# Values estimated by a neural network for materials that may not exist (not calculations)

compound  space group  case  theory  result
La5Ga5Ir3Pt2C2N3(0 0 1) slab  P-1  -  an ML model of the study of adsorption in HSE06 (starting from r2SCAN's structures)  HSE06-calculated sulfur adsorption energy ΔE_S -1.73 eV
Li3Pd(1 1 0) slab  Fm-3m  -  an ML model of the study of adsorption in HSE06+D4 (starting from r2SCAN's structures)  ΔE_ads of H (HSE06-D4) -0.69 eV
Pt3In  Pmmn  (001) surface  ML-RPBE  hydrogen adsorption energy calculated with the RPBE functional -0.43 eV
Mg8In3Pt3(0001) slab  P-3  -  ML-RPBE  oxygen adsorption energy calculated with the RPBE functional -0.95 eV
Mo6ZnGa5(1 0 0) slab  Immm  -  ML-RPBE  sulfur adsorption energy calculated with the RPBE functional -1.89 eV
Sc3Zr2As3(0001) slab  P63/mcm  -  an ML model of the study of adsorption in HSE06 (starting from r2SCAN+rVV10's structures)  adsorption energy E_ads of CH3 calculated with the HSE06 hybrid functional -0.61 eV
IrZn2Sb(1 1 1) slab  Cmc21  -  ML-RPBE  sulfur adsorption energy calculated with the RPBE functional -0.86 eV
GdHf4TaO12(0 1 1) slab  P21212  -  ML-RPBE  hydrogen adsorption energy calculated with the RPBE functional 0.84 eV
Dy3AsSe6(10-116) slab  R-3m  -  ML-RPBE  hydrogen adsorption energy calculated with the RPBE functional 0.56 eV
RuTe2(0001) slab  P-3m1  -  ML-DFT-r2SCAN  oxygen adsorption energy calculated with the r²SCAN functional 1.99 eV
Nb8C  I4/mmm  (001) surface  ML-RPBE  nitrogen adsorption energy calculated with the RPBE functional -2.48 eV
Co3AlSi5(1 0 1) slab  Imm2  -  ML-DFT-r2SCAN  E_ads of CH3 (r2SCAN) 0.02 eV
YSn2Al  Fm-3m  (110) surface  ML-RPBE  adsorption energy of OH calculated with the RPBE functional -1.11 eV
Pd2GaGe(1 1 0) slab  Fm-3m  -  ML-RPBE  adsorption energy of CH3 calculated with the RPBE functional 1.14 eV
La4CBi2(0 0 1) slab  I4/mmm  -  an ML model of the study of adsorption in HSE06+D4 (starting from r2SCAN's structures)  energy of adsorption of CO from the D4-corrected HSE06 hybrid functional -1.43 eV
Ti4BN2(1 3 0) slab  Cmcm  -  ML-RPBE  nitrogen adsorption energy calculated with the RPBE functional -2.44 eV